ML-r2SCAN predicts that Cr4Tc4W3C [P-6m2] has an absorption of a small sphere in water (700 to 1350 nm) of 3.1 μm²/μm³.
ML-r2SCAN gives CaAgZn2 [Pmmn] an absorption of a small sphere in water (700 to 1350 nm) of 3.6 μm²/μm³.
ML-r2SCAN+rVV10 gives Co2SnAs [P21/m] an absorption of a small sphere in water (700 to 1350 nm) of 4.2 μm²/μm³.
ML-r2SCAN predicts that LaZn2Au [Cmcm] has an absorption of a small sphere in water (700 to 1350 nm) of 5.2 μm²/μm³.